# ML estimates (not simulated directly)

(10-2)-oriented CrTaO4 surface (space group C2/m, no. 12) by ML-r2SCAN+U -> E_vac − E_VBM 5.91 eV
(110)-oriented K2PdSe2 surface (space group Cmcm, no. 63), from the bulk band edges by ML-r2SCAN+rVV10 -> E_vac − E_VBM 3.41 eV
AgTaO3 (space group Imm2, no. 44) by ML-DFT-r2SCAN -> bulk modulus B 171 GPa
Sr2AsI (space group Pmma, no. 51) by ML-HSE06+D3 -> predicted bandgap 1.93 eV
cubic NiAl(111)/tetragonal Ba3SiO5(001) Schottky contact by ML-r2SCAN+rVV10 with HSE06 band edges (remark: this method failed a lab check) -> Schottky barrier to the conduction band 2.55 eV
crystalline Ti3AlN4/a-SiO2 by ML-DFT-r2SCAN (remark: a learned potential made the glass) -> unrelaxed work of adhesion 0.97 J/m^2
fcc Cu(100)/rhombohedral CaSnF6(01-12) Schottky contact, coincidence cell 3 by ML-r2SCAN+rVV10 with HSE06 band edges (remark: this method failed a lab check) -> Schottky barrier to the conduction band 0.95 eV
NaCl-type NaH by ML-DFT-r2SCAN (remark: without LO-TO splitting) -> highest optical phonon frequency at Γ 524 cm-1
AlP(001) with a ScCu overlayer by ML-DFT-r2SCAN -> specific interface energy γi -0.53 J/m^2
ZrTe2/HfSe2 monolayer by ML-r2SCAN+rVV10 -> rigid work of separation 0.24 J/m^2
hexagonal Mg(0001)/c-BN(100) Schottky contact, coincidence cell 2 by ML-r2SCAN+rVV10 with HSE06 band edges (remark: this method failed a lab check) -> Schottky barrier to the conduction band 2.76 eV
Tl3La2AcS6 (space group C2/m, no. 12), temperature: 300 by ML-r2SCAN+rVV10 -> mean κ_lat at room temperature with no phonon–isotope scattering (r2SCAN phonon BTE) 0.99 W/(m K)